Estimates, from a fitted model

# ML-estimated lattice constant c [Å]; ML-estimated CTE [10⁻⁶ K⁻¹]; ML-estimated Youngs modulus [GPa]; ML-estimated thermal conductivity [W/mK]
tetragonal LuSb₂Pd₅ (I4/mmm, no. 139): 7.87 15.0 80 10.9
tetragonal CuReO₄ (I4₁md, no. 109): 10.43 17.4 47 1.95
tetragonal La₂Co₅Si₃ (P4/mbm, no. 127): 6.45 10.0 170 14.8
tetragonal MgAs₂S₆ (P4₂/mnm, no. 136): 8.78 16.6 34 2.45
rhombohedral KYbO₂ (R3̄m, no. 166): 18.41 13.7 130 4.32
hexagonal Mg₂P₃NO₁₂ (P6₃/m, no. 176): 9.54 14.2 80 3.32
tetragonal In₀.₉₆Pb₀.₀₄ (I4/mmm, no. 139): 6.96 28.8 21 37.7
P-62m ErMnPb: 5.26 14.9 90 2.02
rhombohedral Zn₂CO₄ (R3̄, no. 148): 9.29 8.6 76 2.69
P6/mmm LaIr4Ga: 5.26 8.1 190 8.8
tetragonal Y₀.₁₅V₂.₈₅GeC₀.₇₅ (I4/mcm, no. 140): 6.68 9.3 260 9.0
tetragonal NaCu₂Se₂ (I4/mmm, no. 139): 12.32 27.6 44 5.5
P-62m Lu3CoAl3Ge2: 3.924 11.7 170 14.1
I4/mmm TmRh2In2: 8.67 11.6 110 29.7
P6/mmm LaAl0.9GaCo0.1: 7.58 13.2 120 6.7
P42/mbc CsLiS: 7.77 30.5 35 1.16
trigonal Sm₂O₂CK₂ (P3̄m1, no. 164): 12.91 14.1 79 1.98